Surrogate-model predictions

Within surrogate HSE06, a complex of phosphorus on the silicon site and the sodium interstitial in alpha-quartz silicon dioxide is found to have an association energy (positive if bound) for neutral pair from neutral constituents of 3.72 eV. A complex of scandium on the aluminum site and an oxygen interstitial in alpha-aluminium oxide was studied in ML-estimated HSE06, where its association energy (positive if bound) for Sc_{Al}[0] + O_{i}[2-] → (Sc_{Al}-O_{i})[2-] equals 0.93 eV. Within ML-predicted HSE06, a complex of gallium on the zinc site and the copper interstitial in ZnO (zinc(II) oxide) is found to have an association energy (positive if bound) for Ga_{Zn}[+] + Cu_{i}[+] → (Ga_{Zn}-Cu_{i})[2+] of -0.53 eV. Within ML-HSE06, a complex of arsenic on the oxygen site and the copper interstitial in monoclinic hafnium dioxide (P21/c, No. 14) is found to have an association energy (positive if bound) for Fermi level at the host's own trapped hole's level of -3.2 eV.